Values estimated by a neural network for known or invented materials (not first-principles results)

When the (010) surface of Cs2SnSe3 in Cc (from the bulk band edges) is calculated with ML-r2SCAN, the ionization potential (IP) is 4.50 eV.
When GaZn<sub>6</sub>Te<sub>8</sub> in R-3 is calculated with ML-optB88-vdW, the estimated bandgap is 0.00 eV.
When Y<sub>5</sub>MgRh<sub>6</sub> in Immm is calculated with ML-r2SCAN, the rigidity modulus is 41.4 GPa.
We ran ML-r2SCAN+rVV10 on the (111) surface plane of La<sub>3</sub>MgN in Pm-3m and found that its surface energy γ is 1.03 J/m^2.
We ran ML-r2SCAN+rVV10 on Ca6Si3Ge2As7 in P-1 and found that its estimated bandgap is 0.48 eV.
We ran ML-r2SCAN on InTiNbO<sub>6</sub> in P4<sub>2</sub>nm and found that its formation energy per atom is -2.75 eV/atom.
We ran ML-HSE06 on the (11-23) surface plane of Sr<sub>2</sub>Hf<sub>7</sub>O<sub>16</sub> in R-3 (from the bulk band edges) and found that its ionization potential (IP) is 7.39 eV.
We ran ML-r2SCAN+rVV10 on KBa<sub>2</sub>Cl<sub>5</sub> in I4/mcm and found that its electron band mass is 0.83 m0.
We ran ML-r2SCAN on a neutral Ba monovacancy (VBa) in Ba<sub>2</sub>HfO<sub>4</sub> in P2<sub>1</sub>/c (Ba-rich) and found that its ΔE<sub>f</sub> is 8.77 eV.
When amorphous NdScO3 on 4H-SiC is calculated with ML-r2SCAN with hybrid band edges (remark: a learned potential made the glass; this method failed a lab check; 4f levels left out), the ΔE<sub>c</sub> (NdScO<sub>3</sub> relative to 4H-SiC) is 0.19 eV.
When VFeRuSc in P4/nmm is calculated with ML-r2SCAN, the rigidity modulus is 79 GPa.
When amorphous Ti59Ba27Si8Bi6 oxide is calculated with ML-r2SCAN+rVV10 (remark: a learned potential made the glass), the E<sub>form</sub> is -3.25 eV/atom.
When Na<sub>30</sub>Ca<sub>2</sub>Mg<sub>3</sub>H<sub>40</sub> in Fm-3m is calculated with ML-r2SCAN, the electron band mass is 0.65 m0.
When SrMg<sub>9</sub>Ir<sub>2</sub> in I4<sub>1</sub>/amd is calculated with ML-r2SCAN, the bulk elastic modulus is 53 GPa.
When Mg replacing Li (MgLi) in Li<sub>4</sub>TiO<sub>4</sub> in Cmcm is calculated with ML-DD-RSH-CAM (remark: further charges may be stable), the (+/0) charge transition level above the VBM is 6.64 eV.
We ran an ML model of the study of a defect (r2SCAN, against HSE06's band edges) on C replacing P (CP) in CdZnGe<sub>2</sub>P<sub>4</sub> in I-4 (remark: further charges may be stable) and found that its defect formation energy at mid-gap under the most favorable growth conditions is 2.05 eV.